# Machine-learning estimates for possibly hypothetical materials

With ML-r2SCAN, we obtain for Mg₇Zr₇ScGe₇B (113) (space group No. 63) a work function of 3.83 eV.